- In0.125Ga0.875As0.3125Sb0.6875/Al0.375Ga0.625Sb heterojunction, strained to InP (001): ML-HSE06+SOC (remark: this method failed a lab check) hole barrier from the first layer into the second -0.05 eV
- InAs0.3125Sb0.6875/InAs0.0625P0.9375 heterojunction, strained to InP (110): ML-HSE06+SOC (remark: this method failed a lab check) hole barrier from the first layer into the second 1.36 eV
- ZnSe0.75Te0.25/Ge on InP(001): ML-HSE06+SOC (remark: this method failed a lab check) hole barrier from the first layer into the second -1.14 eV
- In0.5Ga0.5Sb/Al0.25Ga0.75As0.625Sb0.375 heterojunction, strained to In0.625Al0.375As (001): ML-HSE06+SOC (remark: this method failed a lab check) hole barrier from the first layer into the second 0.70 eV
- In0.0625Ga0.9375As0.8125P0.1875/Al0.5Ga0.5As heterojunction, strained to GaAs (001): ML-HSE06+SOC (remark: this method failed a lab check) hole barrier from the first layer into the second 0.23 eV
- GaAs0.4375Sb0.5625/In0.25Al0.75As0.75Sb0.25 on InP(001): ML-HSE06+SOC (remark: this method failed a lab check) hole barrier from the first layer into the second 0.55 eV
- AlAs0.125Sb0.875/Al0.5625Ga0.4375As0.0625Sb0.9375 heterojunction, strained to CdSe0.6875Te0.3125 (110): ML-HSE06+SOC (remark: this method failed a lab check) hole barrier from the first layer into the second -0.24 eV
- In0.125Al0.875As/In0.75Al0.25P heterojunction, strained to GaAs (001): ML-HSE06+SOC (remark: this method failed a lab check) hole barrier from the first layer into the second 0.12 eV
- InP/In0.4375Al0.5625As0.3125P0.1875Sb0.5 heterojunction, strained to InP (110): ML-HSE06+SOC (remark: this method failed a lab check) hole barrier from the first layer into the second -0.72 eV
- Hg0.5Mg0.5Se/InP0.6875Sb0.3125 heterojunction, strained to GaSb (110): ML-HSE06+SOC (remark: this method failed a lab check) hole barrier from the first layer into the second -0.94 eV
- In0.125Al0.875As0.3125P0.6875/In0.125Al0.1875Ga0.6875As0.75Sb0.25 heterojunction, strained to Al0.625Ga0.375P (001): ML-HSE06+SOC (remark: this method failed a lab check) hole barrier from the first layer into the second -1.26 eV
- In0.125Ga0.875As/In0.625Al0.375P heterojunction, strained to GaAs (110): ML-HSE06+SOC (remark: this method failed a lab check) hole barrier from the first layer into the second 0.66 eV